crystal; symmetry; case; functional; result
Eu5Be2Cu3Sb18Te5S12; P-1; at 300 K; ML-r²SCAN; lattice thermal conductivity (kL) 0.68 W/m-K
orthorhombic ordered K2Se0.625S4.375; Cmcm; -; ML-r²SCAN and r²SCAN+rVV10; ionic dielectric constant 3.03
triclinic Ba3Ni3O8Pt; P1; -; ML-r²SCAN+U; theoretical density 7.06 g/cm³
tetragonal BaIn2MgRh; P4/mmm; -; ML-r²SCAN; reflectivity at 633 nm 47.2 %
FNbS4; Cmc21; -; ML-r²SCANh, of the electrons alone, at long wavelengths; refraction index 2.45
trigonal Cd3H2InN3Zr6; P3m1; -; ML-r²SCAN; density of states at the Fermi energy 0.313 per eV per atom
monoclinic ordered Ba2.25Sr0.75CaGeN4; Pc; -; ML-r²SCAN; F_vib including zero-point energy at 100 K 44.6 meV atom⁻¹
monoclinic AsMnNbO6; Cm; -; ML-r²SCAN+U; F_vib including zero-point energy at 50 K 71.8 meV atom⁻¹